YNi3 on GaP(001) by ML-r2SCAN with HSE06 band edges (remark: this method failed a lab check) => electron barrier height 0.9 eV